crystal & symmetry & case & theory & remark & result \\
\hline
glassy SiNbON (18.4 at.% Si, 13.4 at.% Nb, 64.1 at.% O and 4.1 at.% N) & - & - & ML-r2SCAN+rVV10 & a learned potential made the glass & formation energy -2.77 eV/atom \\
(10-10) NbIn2 surface & P6_3/mmc & - & ML-r²SCAN & - & work function 4.17 eV \\
Mg2Nb3W5Au20 & P2/m & - & ML-r2SCAN+rVV10 & - & shear modulus 50 GPa \\
Y8Ag & I4/m & - & ML-r²SCAN & - & estimated band gap 0.00 eV \\
FePS & P2_1/c & interstitial H (H_i), at the chemical potential limit most favorable to the defect & ML-r2SCAN with HSE06 band edges & further charges may be stable & formation energy with Fermi level in mid gap 1.42 eV \\
amorphous Zr50Ir38Ta12 & - & - & ML-r²SCAN & a learned potential made the glass & density 12.04 g/cm³ \\
Al3Ta2N5O2 & Fmm2 & - & ML-HSE06 & - & electronic permittivity 5.95 \\
monoclinic Nb2O5(100) with a cubic Ca3SnO(110) overlayer & - & - & ML-r2SCAN+rVV10 with HSE06 band edges & - & valence offset (film less substrate) 4.38 eV \\
Pt4Si3P & Pm & - & ML-r²SCAN & - & estimated band gap 0.00 eV \\
NaCl-type radium oxide & - & - & ML-HSEsol & without LO-TO splitting & highest zone-center phonon frequency 137 cm-1 \\
In0.1875Al0.8125As0.5625Sb0.4375/InP on GaAs(001) & - & - & ML-HSE06 + spin-orbit coupling & this method failed a lab check & hole barrier from the first layer into the second 0.64 eV \\
CuTc2O8 & C2/m & - & ML-r2SCAN+U+rVV10 and HSE06 & - & static dielectric constant 6.52 \\